Estimates for ideal, clean interfaces

At the surrogate r2SCAN+rVV10 level, Ir(110) [Fm-3m]/BaSrTi2O6(100) [I4mm] [perovskite (110)] (remark: this method failed a lab check: work of separation) shows an interface separation energy of 1.88 J/m².